Estimates for ideal, clean interfaces

Within estimated r2SCAN+rVV10, ZrO2(101) (P42/nmc) with a PdCoO2(0001) (R-3m) overlayer (remark: this method failed a lab check: work of separation) is found to have a W_sep of 2.32 J/m².
an AgMg(110) coating on Ni2B(101) (CuAl2 structure) was studied in estimated r2SCAN+rVV10 (remark: this method has passed no lab check, and failed one on pairs that react), where its W_sep equals 2.96 J/m².
Pbcn Mo2C(101) on Pbcm TlF(001) was studied in estimated r2SCAN+rVV10 (remark: this method failed a lab check: work of separation), where its W_sep equals 1.4 J/m².
Ni(111) (Fm-3m) with a PtSi(011) (Pnma) overlayer was studied in estimated r2SCAN+rVV10, where its W_sep equals 3.47 J/m².
Ag2F(10-10) (P-3m1) with a Pt3Te4(0001) (R-3m) overlayer was studied in estimated r2SCAN+rVV10, where its W_sep equals 0.81 J/m².
SrS2(100) (I4/mcm) with a Cu(100) (Fm-3m) overlayer was studied in estimated r2SCAN+rVV10 (remark: this method failed a lab check: work of separation), where its W_sep equals 1.49 J/m².
Within estimated r2SCAN+rVV10, Th3N4(0001) (R-3m) with a RhSi(110) (P213) overlayer (remark: this method failed a lab check: work of separation) is found to have a W_sep of 1.91 J/m².
a La(111) coating on MoB2(10−14) (rhombohedral MoB2 structure) was studied in estimated r2SCAN+rVV10 (remark: this method has passed no lab check, and failed one on pairs that react), where its W_sep equals 3.19 J/m².
Within estimated r2SCAN+rVV10, SiS2(110) (Ibam) with a KAlF4(001) (P4/mbm) overlayer is found to have a W_sep of 0.11 J/m².
Within estimated r2SCAN+rVV10, AlP(100) (F-43m) with a NbAu2(11-20) (P6/mmm) overlayer (remark: this method failed a lab check: work of separation) is found to have a W_sep of 2.65 J/m².
LaCu2(0001) (P6/mmm) with a Pd4Se(001) (P-421c) overlayer was studied in estimated r2SCAN+rVV10, where its W_sep equals 3.74 J/m².
a Re(0001) coating on NiSi(210) (MnP structure) was studied in estimated r2SCAN+rVV10 (remark: this method has passed no lab check, and failed one on pairs that react), where its W_sep equals 3.91 J/m².
ZnAl2O4(110) (Fd-3m) with a ZrRu(110) (Pm-3m) overlayer was studied in estimated r2SCAN+rVV10 (remark: this method failed a lab check: work of separation), where its W_sep equals 2.34 J/m².
Within estimated r2SCAN+rVV10, Fd-3m Co3O4(100) on F-43m ZnSe(100) is found to have a W_sep of 1.73 J/m².
Within estimated r2SCAN+rVV10, Fm-3m NbC(100) on P42/mnm MgF2(110) (remark: this method failed a lab check: work of separation) is found to have a W_sep of 0.8 J/m².
Al(111) (Fm-3m) with a FeNi(101) (P4/mmm) overlayer was studied in estimated r2SCAN+rVV10, where its W_sep equals 3.58 J/m².